Estimated by a model fitted to DFT

Formula & Functional & Remark & Result \\
\hline
Pbam lead zirconate (011) with a Pm-3m ruthenium aluminide (100) overlayer & estimated r2SCAN+rVV10 & this method failed a lab check: work of separation & interface separation energy 2 J/m^2 \\
P21/c Ba3As14(010) with a P42/mnm tin dioxide (110) overlayer & estimated r2SCAN+rVV10 & - & interface separation energy 1.17 J/m^2 \\
cobalt(0001) deposited on TiSi-terminated Mn5Si3-type pentatitanium trisilicide (10−11) & estimated r2SCAN+rVV10 & this method has passed no lab check, and failed one on pairs that react & work of interfacial separation per unit area 3.75 J/m^2 \\
Fd-3m ZrW2(111) with a Fm-3m lanthanum bismuthide (100) overlayer & estimated r2SCAN+rVV10 & - & interface separation energy 2.44 J/m^2 \\